Estimated by a model fitted to DFT

an Os(0001)/TiSi-terminated Mn5Si3-structured Ti<sub>5</sub>Si<sub>3</sub>(10−11) stack was studied in ML-estimated r²SCAN+rVV10 (remark: this method has passed no lab check, and failed one on pairs that react), where its ideal work of separation (W<sub>sep</sub>) equals 4.2 J/m^2. Within ML-estimated r²SCAN+rVV10, Pb(001) on PbO(001) (litharge structure) (remark: this method failed a lab check: a work of adhesion's change between two substrates) is found to have an ideal work of separation (W<sub>sep</sub>) of 0.4 J/m^2. cubic ZrO<sub>2</sub>(110) on a CaPtO<sub>3</sub>(110) substrate was studied in ML-estimated r²SCAN+rVV10, where its separation work equals 2.6 J/m^2. Within ML-estimated r²SCAN+rVV10, a NiAl(110)/rock salt-structured HfC(110) stack (remark: this method has passed no lab check, and failed one on pairs that react) is found to have an ideal work of separation (W<sub>sep</sub>) of 3.7 J/m^2. Pt<sub>2</sub>Ge(10-10) on a Ba<sub>3</sub>SiO<sub>5</sub>(110) substrate was studied in ML-estimated r²SCAN+rVV10 (remark: this method failed a lab check: work of separation), where its separation work equals 1.4 J/m^2. Within ML-estimated r²SCAN+rVV10, Ta(100) on a HoS(100) substrate is found to have a separation work of 2.2 J/m^2. Ta<sub>5</sub>N<sub>6</sub>(0001) on a CdF<sub>2</sub>(111) substrate was studied in ML-estimated r²SCAN+rVV10 (remark: this method failed a lab check: work of separation), where its separation work equals 2.5 J/m^2. NiAl(110) on CeO2(110) (fluorite structure) was studied in ML-estimated r²SCAN+rVV10 (remark: this method failed a lab check: a work of adhesion's change between two substrates), where its ideal work of separation (W<sub>sep</sub>) equals 1.5 J/m^2. Ti(0001) on a LaNi<sub>2</sub>(100) substrate was studied in ML-estimated r²SCAN+rVV10, where its separation work equals 3.7 J/m^2. Within ML-estimated r²SCAN+rVV10, Ta<sub>5</sub>B<sub>6</sub>(010) on a Ga<sub>2</sub>S<sub>3</sub>(010) substrate (remark: this method failed a lab check: work of separation) is found to have a separation work of 1.3 J/m^2. ZrSe<sub>2</sub>(0001) on an Ag<sub>3</sub>PS<sub>4</sub>(010) substrate was studied in ML-estimated r²SCAN+rVV10, where its separation work equals 0.3 J/m^2. Within ML-estimated r²SCAN+rVV10, AlP(111)A on a SnSe<sub>2</sub>(0001) substrate is found to have a separation work of 0.7 J/m^2.